Approximate values from a learned model for materials that may not exist (not first-principles results).

[ML-r²SCAN+rVV10] germanium(II) sulfide (GeS) (R3m, rhombohedral): first-moment Debye temperature = 329 K
[ML-DFT-r2SCAN] La2ScInO (P4/mmm): first-moment Debye temperature = 297 K
[ML-r²SCAN+U] InSb₃O₆ (R-3, rhombohedral): first-moment Debye temperature = 575 K
[ML-r²SCAN+rVV10] ZrMo₃Se₈ (P-6m2, hexagonal): first-moment Debye temperature = 371 K
[ML-DFT-r2SCAN] ZnAlPSe (P63mc): first-moment Debye temperature = 444 K
[ML-DFT-r2SCAN] K₂B₂S₅ (Cmcm, orthorhombic): first-moment Debye temperature = 584 K
[ML-r²SCAN+U] CrWF7 (C2221): first-moment Debye temperature = 593 K
[ML-r²SCAN+rVV10] SrBa₂Te₃ (Immm, orthorhombic): first-moment Debye temperature = 164 K
[ML-DFT-r2SCAN] Gd₁₁Dy₅O₂₄ (C2, monoclinic): first-moment Debye temperature = 559 K
[ML-r²SCAN+rVV10] Ga₂Po₂S₃ (Pm, monoclinic): first-moment Debye temperature = 332 K
[ML-DFT-r2SCAN] Cr₄Ga₁₇Ge₄ (Pnnm, orthorhombic): first-moment Debye temperature = 300 K
[ML-r²SCAN+rVV10] Cd₂TeO (I-42d, tetragonal): first-moment Debye temperature = 324 K